Estimated by a model fitted to DFT

Crystal & Theory & Remark & Interfacial work of separation [J m⁻²] \\
\hline
hexagonal K$_3$Bi(0001) covered by zircon GdVO$_4$(110) & surrogate r2SCAN+rVV10 & - & 0.8 \\
bcc Cr(110) covered by rhombohedral SrSn$_2$As$_2$(0001) & surrogate r2SCAN+rVV10 & - & 1.5 \\
film of Rh(111) on Nb-terminated NbB$_2$(0001) & surrogate r2SCAN+rVV10 & this method has passed no lab check, and failed one on pairs that react & 6.2 \\
face-centered cubic Pt(100) covered by rhombohedral Bi$_3$Se$_4$(0001) & surrogate r2SCAN+rVV10 & - & 2.3 \\
zircon-type ZrSiO$_4$(100) covered by orthorhombic Ca$_2$SnO$_4$(010) & surrogate r2SCAN+rVV10 & - & 2.4 \\
hexagonal Tc(0001) covered by CsCl-type YAg(111) & surrogate r2SCAN+rVV10 & - & 3.1 \\
P-3m1 SiTe2(01-11) on F-43m NiMnSb(111) & surrogate r2SCAN+rVV10 & - & 1.9 \\
tetragonal CuMnAs(001) covered by face-centered cubic Pd(100) & surrogate r2SCAN+rVV10 & - & 4.5 \\